Estimates from a network trained on simulations (not first-principles results)

crystal & functional & remark & work of separation (WoS) [J/m²] \\
\hline
Hf(0001) on TaB(111) (CrB structure) & ML-r²SCAN+rVV10 & this method failed a lab check & 4.63 \\
Fe(110) deposited on BaWO$_4$(001) & ML-r²SCAN+rVV10 & this method failed a lab check & 0.98 \\
Pb(001) deposited on VC(001) & ML-r²SCAN+rVV10 & this method failed a lab check & 0.93 \\
Bi(0001) deposited on YAlO$_3$(010) & ML-r²SCAN+rVV10 & this method failed a lab check & 0.89 \\
Os(0001) on Sr2TiO4(001) (K2NiF4 structure) & ML-r²SCAN+rVV10 & this method failed a lab check & 1.00 \\
Ba(110) deposited on TiC(001) & ML-r²SCAN+rVV10 & this method failed a lab check & 1.36 \\
CuZn(110) on Zr-ended SrZrO3(010) (orthorhombic perovskite structure) & ML-r²SCAN+rVV10 & this method failed a lab check & 1.01 \\
TiN(001) deposited on B-terminated TaB$_2$(0001) & ML-r²SCAN+rVV10 & this method failed a lab check & 2.05 \\
Pt(001) deposited on WO$_3$($\bar{1}$01) & ML-r²SCAN+rVV10 & this method failed a lab check & 0.58 \\
Ni(001) deposited on NbC(110) & ML-r²SCAN+rVV10 & this method failed a lab check & 4.54 \\
Co(0001) on N-ended Ti3AlN(001) (antiperovskite structure) & ML-r²SCAN+rVV10 & this method failed a lab check & 3.42 \\
K(110) deposited on Ta-terminated ε-TaN-type TaN(0001) & ML-r²SCAN+rVV10 & this method failed a lab check & 1.33 \\
Sc(0001) deposited on Hf-terminated SrHfO$_3$(010) & ML-r²SCAN+rVV10 & this method failed a lab check & 2.09 \\
Be(0001) deposited on tetragonal zirconia-type ZrO$_2$(101) & ML-r²SCAN+rVV10 & this method failed a lab check & 1.09 \\
K(110) deposited on AlF$_3$(01$\bar{1}$2) & ML-r²SCAN+rVV10 & this method failed a lab check & 0.70 \\
Ce(001) deposited on Hf-terminated SrHfO$_3$(010) & ML-r²SCAN+rVV10 & this method failed a lab check & 1.82 \\
Zn(0001) on Ti2N(110) (anti-rutile structure) & ML-r²SCAN+rVV10 & this method failed a lab check & 2.91 \\
Ba(110) deposited on Ta$_2$C(01$\bar{1}$2) & ML-r²SCAN+rVV10 & this method failed a lab check & 1.83 \\
Fe(110) on GaPO4(01−12) (berlinite structure) & ML-r²SCAN+rVV10 & this method failed a lab check & 1.66 \\
Y(0001) deposited on brookite-type TiO$_2$(001) & ML-r²SCAN+rVV10 & this method failed a lab check & 3.08 \\
Ti(0001) deposited on rutile-type TiO$_2$(100) & ML-r²SCAN+rVV10 & this method failed a lab check & 3.26 \\
Rh(111) on N-ended TaN(0001) (tungsten carbide structure) & ML-r²SCAN+rVV10 & this method failed a lab check & 3.37 \\
TiAl(101) deposited on V$_2$O$_5$(001) & ML-r²SCAN+rVV10 & this method failed a lab check & 3.32 \\
CoAl(110) deposited on Zr-terminated ZrB$_2$(0001) & ML-r²SCAN+rVV10 & this method failed a lab check & 4.47 \\
Al(001) on Mo-ended MoC(0001) (tungsten carbide structure) & ML-r²SCAN+rVV10 & this method failed a lab check & 4.03 \\
Ga(010) deposited on B-terminated ScB$_2$(0001) & ML-r²SCAN+rVV10 & this method failed a lab check & 3.15 \\
Au(001) deposited on CaZrO$_3$(001) & ML-r²SCAN+rVV10 & this method failed a lab check & 0.92 \\
CuAu(101) on CeO2(111) (fluorite structure) & ML-r²SCAN+rVV10 & this method failed a lab check & 1.03 \\
Pt(001) deposited on RhSi(110) & ML-r²SCAN+rVV10 & this method failed a lab check & 4.11 \\
CuZn(110) deposited on ReO$_3$(110) & ML-r²SCAN+rVV10 & this method failed a lab check & 0.83 \\
W(110) on Ta-ended TaN(0001) (ε-TaN structure) & ML-r²SCAN+rVV10 & this method failed a lab check & 6.48 \\
Pd(001) deposited on CoSi$_2$(110) & ML-r²SCAN+rVV10 & this method failed a lab check & 4.39 \\